{"formula": "amorphous Si0.53Al0.19Mg0.18Ca0.1O0.65N0.65", "xc": "ML-r2SCAN+rVV10", "remark": "a learned potential made the glass", "tensile modulus [GPa]": 152}